Rough figures, taken from calculations and perturbed at random

monoclinic HfO2, empty Hf lattice site and one H atom in an interstitial position on neighbouring sites
functional: approximate HSE06
remark: v_Hf(-4) may not be converged
pair binding energy at total charge -3: 2.66 eV

bixbyite In2O3, Mg on the In site paired with N at an O site
functional: approximate HSE06
association energy for Mg_In(-1) + N_O(0) → Mg_In–N_O(-1): -0.04 eV

wurtzite AlN, nearest-neighbour configuration of a single Al vacancy and Be at a site normally held by Al
functional: approximate HSE06
remark: Be_Al–v_Al(-4) may not be converged; Be_Al–v_Al can rearrange into a lower defect; v_Al can rearrange into a lower defect
binding energy (positive if they attract) (Be_Al(-1) + v_Al(-3) → Be_Al–v_Al(-4)): -1.24 eV

β-Si3N4, single Ge atom replacing Si directly beside Si on the N sublattice
functional: approximate HSE06
remark: Ge_Si–Si_N can rearrange into a lower defect
fixed-charge binding energy (q = -1): 2.64 eV

Si2N2O [Cmc21], complex of a vacancy on the N sublattice and a single C atom replacing N at nearest-neighbour separation
functional: approximate HSE06
remark: C_N–v_N(0) can rearrange into a lower defect; C_N–v_N can rearrange into a lower defect; v_N(0) can rearrange into a lower defect; v_N can rearrange into a lower defect
neutral complex dissociation energy: 0.94 eV

β-Ga2O3, Mg on the Ga sublattice adjacent to substitutional S on the O site
functional: approximate HSE06
charge-neutral pair binding energy: 0.86 eV

bulk 2H-MoS2, nearest-neighbour configuration of C on the S sublattice and the W_Mo substitutional defect
functional: approximate HSE06
binding energy of the neutral pair: -0.43 eV

3C-SiC [F-43m], C vacancy beside B on the C site
functional: approximate HSE06
binding energy (positive if they attract) (B_C(-1) + v_C(+1) → B_C–v_C(0)): 0.93 eV

cubic Y2O3 [Ia-3], Ge occupying one Y site next to the N_O substitutional defect
functional: approximate HSE06
remark: Ge_Y–N_O(+5) may not be converged
fixed-charge binding energy for Ge_Y(+1) + N_O(+4) → Ge_Y–N_O(+5): -0.01 eV

HfZrO4 [Pc], Y-on-Hf substitution immediately neighbouring the La_Hf substitutional defect, an ordered alloy
functional: approximate HSE06
remark: the host may rearrange around La_Hf–Y_Hf(+1); the host may rearrange around La_Hf(+1)
fixed-charge binding energy for La_Hf(+1) + Y_Hf(0) → La_Hf–Y_Hf(+1): 0.76 eV

monoclinic ZrO2 [P21/c], substitutional Mg on the Zr sublattice beside a Hf atom occupying a Zr site
functional: approximate HSE06
defect-pair binding energy for Hf_Zr(0) + Mg_Zr(-2) → Hf_Zr–Mg_Zr(-2): 0.32 eV

wurtzite GaN, S on N's site next to S on N's site
functional: approximate HSE06
binding energy at E_F = the conduction band's bottom: -0.72 eV

h-BN [P63/mmc], Al on B's site next to a vacancy of B
functional: approximate HSE06
remark: v_B can rearrange into a lower defect
complex binding energy, Al_B(0) + v_B(-1) → Al_B–v_B(-1): 1.41 eV

zinc-blende BAs, C on the As sublattice next to As at a site normally held by B
functional: approximate HSE06
remark: As_B–C_As(+1) can rearrange into a lower defect; As_B–C_As can rearrange into a lower defect
energy gain upon As_B(+2) + C_As(-1) → As_B–C_As(+1): 1.85 eV

wurtzite ZnO [P63mc], S_O-V_Zn complex
functional: approximate HSE06
remark: S_O–v_Zn can rearrange into a lower defect
energy gain upon S_O(0) + v_Zn(+1) → S_O–v_Zn(+1): 3.2 eV

crystalline InGaZnO4, with Ga and Zn ordered in rows, complex of Zn substituting for Ga and a missing Ga atom
functional: approximate HSE06
remark: v_Ga(-2) can rearrange into a lower defect; v_Ga can rearrange into a lower defect
binding energy of the complex formed via Zn_Ga(-1) + v_Ga(-2) → Zn_Ga–v_Ga(-3): -0.24 eV

α-Al2O3, substitutional La on the Al site as a nearest neighbour of substitutional La on the Al site
functional: approximate HSE06
association energy for La_Al(+1) + La_Al(+1) → La_Al–La_Al(+2): 0.05 eV

alpha-SnO [P4/nmm], N on O's site next to Y on Sn's site
functional: approximate HSE06
remark: N_O–Y_Sn(0) has rearranged away from the named sites
binding energy for N_O(-1) + Y_Sn(+1) → N_O–Y_Sn(0): -0.12 eV

diamond, one Be atom in place of a host C atom paired with B substituting for C at nearest-neighbour distance
functional: approximate HSE06
pair binding energy for a Fermi level at mid-gap: -0.34 eV

rock-salt MgO, N_O-N_O complex
functional: approximate HSE06
charge-conserving binding energy for N_O(+1) + N_O(+1) → N_O–N_O(+2): 2.97 eV

hexagonal La2O3, O_i-O_i pair
functional: approximate HSE06
remark: the host may rearrange around O_i(+2)
binding energy for E_F pinned at the host's own trapped hole's level: -1.45 eV

alpha-quartz SiO2 [P3221], nearest-neighbor pair of a Hf_Si substitution and Al replacing a Si atom
functional: approximate HSE06
binding energy (positive if they attract) (between neutral defects): -0.05 eV

zinc-blende GaAs, Te at a site normally held by As immediately neighbouring substitutional Se on the As site
functional: approximate HSE06
binding energy, neutral complex from neutral partners: -0.08 eV

2H-WSe2, Cl on Se's site next to Mo on W's site
functional: approximate HSE06
neutral binding energy: 0.13 eV

zinc-blende InP, complex of a Mg_In substitution and Zn substituting for In
functional: approximate HSE06
binding energy for E_F pinned at the valence band's top: -0.08 eV

zinc-blende CdTe, I_Te-V_Cd pair
functional: approximate HSE06
binding energy (positive if they attract) (I_Te(+1) + v_Cd(-2) → I_Te–v_Cd(-1)): 0.72 eV

hafnon, HfSiO4, interstitial H atom with P substituting for Si as its nearest neighbour
functional: approximate HSE06
binding energy of the complex formed via P_Si(+1) + H_i(-1) → P_Si–H_i(0): 0.62 eV

rhombohedral LaAlO3 [R-3c], vacancy on the O sublattice immediately neighbouring an empty La lattice site
functional: approximate HSE06
reaction energy gain for v_La(-3) + v_O(0) → v_La–v_O(-3): -0.06 eV

hexagonal GeO2, Si on Ge's site next to Y on Ge's site
functional: approximate HSE06
remark: Si_Ge–Y_Ge can rearrange into a lower defect; Y_Ge can rearrange into a lower defect
binding energy, neutral complex from neutral partners: -0.01 eV

diamond cubic Si [Fd-3m], Pt substituting for Si paired with a S_Si substitution
functional: approximate HSE06
binding energy for all-neutral constituents: 2.04 eV